{"compound": "ordered BeSe0.2S0.8", "space_group": "#139", "method": "ML-r2SCAN+rVV10", "isotopically pure average lattice thermal conductivity at 300 K (r2SCAN, BTE) [W/mK]": 56}
{"compound": "Zn5Se4Te", "space_group": "Cmc21", "system": "temperature: 300", "method": "ML-r2SCAN", "isotopically pure average lattice thermal conductivity at 300 K (r2SCAN, BTE) [W/mK]": 11.2}